A fitted model's guesses for possibly hypothetical materials (not first-principles results):

According to ML-r2SCAN+rVV10, Fd-3m Ag2MoO4(111) on P63/mmc InGaO3(0001) has an interface dipole of -0.04 eV.

At the ML-r2SCAN+rVV10 level, Cmc21 Cs2S3(110) on Fd-3m Si(100) shows an interface dipole of -1.95 eV.